Calculated results with some random noise added

At the approximate HSE06 level, an extra F atom between lattice sites and one As atom in place of a host Ge atom side by side in diamond-cubic Ge [Fd-3m] shows a charge-neutral pair binding energy of 1.82 eV.
At the approximate HSE06 level, the W-on-Hf substitution with the Al_Hf substitutional defect as its nearest neighbour in Hf0.5Zr0.5O2 in hafnia's polar orthorhombic form, with Hf and Zr in alternate (001) planes shows a transition level above valence band (0/-1) of 3.73 eV.
At the approximate HSE06 level, the Ba_Hf-W_Hf pair in baddeleyite-type HfO2 shows a binding energy (positive if they attract) (Ba_Hf(-2) + W_Hf(+1) → Ba_Hf–W_Hf(-1)) of 0.95 eV.
According to approximate HSE06, substitutional sulfur on the silicon sublattice beside sulfur at a silicon site in diamond cubic Si has a fixed-charge binding energy for S_Si(0) + S_Si(+1) → S_Si–S_Si(+1) of 2.6 eV.
According to approximate HSE06, the Ga_Sn-Zn_Sn complex in rutile SnO2 has a transition level above valence band (-2/-3) of 1.63 eV.
At the approximate HSE06 level, the P-on-Se substitution and substitutional Re on the W site side by side in 2H-WSe2 [P63/mmc] (remark: the donor level of Re_W is probably too deep) shows a binding energy with the Fermi level at the conduction band's bottom of 0.45 eV.
According to approximate HSE06, a complex of C on the Si site and a H atom at an interstitial site in β-Si3N4 has a binding energy of the pair in charge state +1 of 0.71 eV.
At the approximate HSE06 level, the Y_Ge-Y_Ge pair in alpha-quartz GeO2 (remark: Y_Ge can rearrange into a lower defect) shows a binding energy with the Fermi level at mid-gap of 1.14 eV.